Values estimated by a neural network for possibly hypothetical materials.

Crystal, Space group, Functional, Remark, Result
Cu alloyed with Tc (T = 900 K), -, ML-r2SCAN meta-GGA, -, intergranular segregation free energy -0.29 eV
AlSi8C8N, P3m1, ML-r2SCAN+rVV10, -, effective mass of holes 0.95 mₑ
amorphous SiO2/HfO2 with an oxide layer of Ho, -, ML-r2SCAN meta-GGA, a learned potential made the glass; this method failed a lab check; the HfO2 is largely crystalline, threshold-voltage change (ΔVTH) -0.340 V
TaSb₂(001) (C2/m) on BaTiSi₃O₉(11-20) (P-6c2), -, ML-r2SCAN+rVV10 with HSE06 band edges, this method failed a lab check, electron barrier height 0.95 eV